These calculated values have been blurred a little, so none is exact

According to approximate DFT-r2SCAN, V<sub>Ag</sub>-mediated Pd<sub>Ag</sub> diffusion in Ag has a 3D migration energy barrier E<sub>m</sub> of 0.91 eV.
At the approximate DFT-HSE06 level, Ru interstitial migration in tetragonal GaInAs<sub>2</sub> in #115 (ordered zinc-blende, q=+2) (remark: At the highest saddle the closed shell isn't the lowest electronic state; If the spin changes on the way, to 2 unpaired electrons, the barrier in r2SCAN could be as low as 0.74 eV; If the spin changes on the way, to 2 unpaired electrons, the barrier in HSE06 could be as low as 0.81 eV) shows a migration energy in the (0 0 1) plane of 1.09 eV.
According to approximate DFT-HSE06, vanadium interstitial migration in cubic C in #227 (diamond-cubic, q=+1) has a 3D migration energy barrier E<sub>m</sub> of 2.71 eV.
According to approximate DFT-r2SCAN, V<sub>Ni</sub>-mediated Pt<sub>Ni</sub> diffusion in orthorhombic NiSi in #62 (orthorhombic) has a migration barrier E<sub>m</sub> in the [0 1 0] direction of 2.1 eV.
According to approximate DFT-HSE06, Fe interstitial migration in hexagonal MoS<sub>2</sub> in #194 (bulk 2H, q=0, unpaired electrons: 2) (remark: By the program's test, r2SCAN's top is a crossing of two electronic states, and not a smooth saddle; In r2SCAN, at the highest saddle, 1.0 electrons are in levels that lie above the host's conduction edge or under 0.15 eV below it, so they may be the host's, and the defect may not hold this charge there) has a migration energy in the (0 0 1) plane of 0.67 eV.
At the approximate DFT-r2SCAN level, N migration by the vacancy mechanism in Sc2O3 in Ia-3 (bixbyite, on O's site, paired with a vacancy of O, charge -1) shows a 3D migration energy barrier E<sub>m</sub> of 2.77 eV.
According to approximate DFT-r2SCAN, Br interstitial migration in trigonal La<sub>2</sub>O<sub>3</sub> in #164 (hexagonal, q=-1) has a migration energy in the (0 0 1) plane of 1.1 eV.
According to approximate DFT-HSE06, V<sub>O</sub>-mediated N<sub>O</sub> diffusion in rhombohedral AlLaO<sub>3</sub> in #167 (rhombohedral, q=+1) has a 3D migration energy barrier E<sub>m</sub> of 1.45 eV.
At the approximate DFT-r2SCAN level, V<sub>W</sub>-mediated Re<sub>W</sub> diffusion in W (remark: The final single points moved r2SCAN's barrier by +0.27 eV, so it depends on the k-points, or on which electronic state a run finds) shows a 3D migration energy barrier E<sub>m</sub> of 1.83 eV.
At the approximate DFT-r2SCAN level, Ni interstitial migration in rhombohedral YOF in #166 (rhombohedral, q=+2, unpaired electrons: 2) (remark: In r2SCAN the search met a form with two or more host atoms on other elements' sites, 2.5 eV under the path's top) shows a migration energy in the (0 0 1) plane of 3.04 eV.
According to approximate DFT-HSE06, Be interstitial migration in Si (q=+2) (remark: The lowest form's or the saddle's largest moves, in the smaller cell and then in HSE06, add up to over 0.8 Å, so HSE06's value is less sure) has a 3D migration energy barrier E<sub>m</sub> of 0.05 eV.
At the approximate DFT-HSE06 level, V<sub>Sn</sub>-mediated Nb<sub>Sn</sub> diffusion in tetragonal SnO<sub>2</sub> in #136 (rutile, q=-3) shows a migration barrier E<sub>m</sub> in the [0 0 1] direction of 4.17 eV.
According to approximate DFT-r2SCAN, N interstitial migration in Cu has a 3D migration energy barrier E<sub>m</sub> of 1.41 eV.
At the approximate DFT-HSE06 level, Ni interstitial migration in ZnSe (q=0) shows a 3D migration energy barrier E<sub>m</sub> of 0.8 eV.
According to approximate DFT-r2SCAN, Zn interstitial migration in MgO (q=+2) has a 3D migration energy barrier E<sub>m</sub> of 1.1 eV.
According to approximate DFT-r2SCAN, Ta migration by the interstitial mechanism in InP in F-43m (zinc-blende, charge +4, unpaired electrons: 1) has a 3D migration energy barrier E<sub>m</sub> of 2.12 eV.
According to approximate DFT-r2SCAN, B interstitial migration in cubic SiGe in #216 (ordered zinc-blende, q=-1) has a 3D migration energy barrier E<sub>m</sub> of 0.67 eV.
According to approximate DFT-HSE06, Al interstitial migration in GaAs (q=+3) has a 3D migration energy barrier E<sub>m</sub> of 0.53 eV.
According to approximate DFT-r2SCAN, Sb interstitial migration in cubic Al<sub>5</sub>Y<sub>3</sub>O<sub>12</sub> in #230 (garnet, q=+5) (remark: In r2SCAN a form with the displaced host atom further from the guest, or the host further rearranged, lies up to 0.6 eV below the lowest compact form) has a 3D migration energy barrier E<sub>m</sub> of 2.45 eV.
At the approximate DFT-r2SCAN level, H migration by the interstitial mechanism in HfO2 in P21/c (monoclinic, charge -1) (remark: The r2SCAN search in the smaller supercell gave a path whose top lies 0.5 eV above this path's highest saddle in that same cell) shows a migration energy in the (1 0 0) plane of 1.41 eV.
At the approximate DFT-r2SCAN level, As migration by the vacancy mechanism in GaN in P63mc (wurtzite, on N's site, paired with a vacancy of N, charge +1) shows a 3D migration energy barrier E<sub>m</sub> of 4.7 eV.
At the approximate DFT-r2SCAN level, Cu interstitial migration in orthorhombic YF<sub>3</sub> in #62 (orthorhombic, q=+1) shows a migration barrier E<sub>m</sub> in the [0 1 0] direction of 1.02 eV.
At the approximate DFT-r2SCAN level, V<sub>Ti</sub>-mediated Ga<sub>Ti</sub> diffusion in tetragonal TiO<sub>2</sub> in #136 (rutile, q=-5) (remark: The guest and the vacancy have formal charges of one sign, so they may repel, and be kept together only by the definition) shows a migration energy in the (0 0 1) plane of 1.53 eV.
According to approximate DFT-r2SCAN, V<sub>Co</sub>-mediated Ta<sub>Co</sub> diffusion in cubic CoSi<sub>2</sub> in #225 (fluorite-type) has a 3D migration energy barrier E<sub>m</sub> of 2.52 eV.